Predictions of a model fitted to DFT for real and hypothetical materials (not simulated directly)

| Crystal | Space group | System | Method | Remark | Result |
|---|---|---|---|---|---|
| Ag₆LaCs₆B | R3m | - | ML-r²SCAN | - | ħω_p 1.50 eV |
| InAlAs2Se8 | R3 | - | ML-r2SCAN+rVV10 | - | me* 0.89 m0 |
| CaCuZn | Imm2 | - | ML-r²SCAN | - | shear modulus of elasticity 23.9 GPa |
| junction between Ga₀.₈₇₅Al₀.₁₂₅As and Al₀.₇₅Ga₀.₂₅As₀.₇₅P₀.₂₅ grown on GaAs(001) | - | - | ML-HSE06 with spin–orbit coupling | this method failed a lab check | VBO (Al₀.₁₂₅Ga₀.₈₇₅As relative to Al₀.₇₅Ga₀.₂₅As₀.₇₅P₀.₂₅) 0.45 eV |
| crystalline Al₃Tc/a-ZrO₂, interfacial oxygen 4.5 nm⁻² | - | - | ML-r²SCAN | a learned potential made the glass; this method failed a lab check | effective metal work function 3.70 eV |
| SiPSe | Pbca | - | ML-r²SCAN | - | Tr(κL)/3 of the isotopically pure material at 300 K (BTE, r2SCAN functional) 7.2 W/(m K) |
| TiEuHgLaO₆ | Pc | - | ML-r2SCANh | - | static k value 44.2 |
| InCu₂Ca₂(211) | Immm | - | ML-r²SCAN | - | surface energy per unit area 0.84 J/m² |
| BiIn₃Ta₄O₁₆ | P3̄m1 | - | ML-GW (G₀W₀@HSE06) | - | predicted E_gap 4.27 eV |
| Cu₃K₂S₂F | R3̄m | - | ML-HSE06 | - | predicted E_gap 2.62 eV |
| monolayer GeSe/Cu(110) interface | - | - | ML-r2SCAN+rVV10 | - | energy per unit area to separate the interface into unrelaxed slabs 1.83 J/m² |
| C₃H₆N₁₄O₂(11̄0) | P1̄ | - | ML-r²SCAN | - | ionization potential (IP) 6.64 eV |
| Na₂SiO₂(OH)₂·4H₂O | P1̄ | H-site vacancy (V_H) | ML-r2SCAN+rVV10 with HSE06 band edges | further charges may be stable | transition level ε(-/0) measured from the VBM 2.19 eV |
| Ca-ended CaZrO₃(010) with a Zn(0001) overlayer | - | - | ML-r2SCAN+rVV10 with HSE06 band edges | - | Ec − EF at the interface 1.88 eV |
| glassy Ge₂₅Se₆₄S₁₁ (at.%) | - | - | an ML model of a learned potential | - | mass density ρm 3.68 g/cc |
| Ca2In on BP(001) | - | - | ML-r²SCAN | - | areal energy density of the interface -0.07 J/m² |